Output of a DFT surrogate for known or invented materials (not calculations).

ML-HSE06 hybrid DFT run on CaGe3Br8 (R-3m) finished: estimated smallest direct band-gap energy Eg,dir = 3.31 eV